Machine-learning estimates, not calculations

1. crystalline InGaZnO4, with Ga and Zn ordered in rows, nearest-neighbor pair of substitutional Li on the Ga sublattice and Fe on the Zn site: ML-predicted HSE06 complex binding energy with E_F at mid-gap 0.91 eV